Estimates, from a fitted model

For each compound: ML-estimated average atomic volume [Å³]; ML-estimated Debye characteristic temperature [K]
CoPd2: 13.71 333
Zn2WO3F4: 11.90 362
ScMgF6: 14.65 491
CaB7ClO18: 13.46 434
K2Mg4V4O15: 13.20 490
Sr3CuPdO6 (C2/c): 13.66 382
SbC9S2F6: 14.82 188
SiTeRu: 18.34 399
Sr6Br3O2 (#14): 28.4 208
Ba0.33Sr0.67TiO3: 12.22 480
CuFPbS3: 20.2 206
NaB6S4Cl6O8: 18.54 240
Na3TmPt2O7: 11.90 342
AsCeO3: 14.20 374
TbCoS2Cl8: 26.8 168
RbBr3: 35.4 112
Sr2H4PbSeO3F: 14.44 250
Cd2Te6As2: 30.0 166
ErPt: 20.9 210
RbSrSe2O7: 16.30 269
Li4GeSe4 (#62): 21.6 258
EuBr3: 30.1 149
Pd3Se4: 20.2 211
Tl2ZnSe2: 27.1 136